# Machine-learning estimates (not simulated directly)

Calculations on Mg3Fe on Al2O3 with ML-r2SCAN (remark: a learned potential made the glass) yield a work of separation W_sep without relaxation of 1.51 J/m2.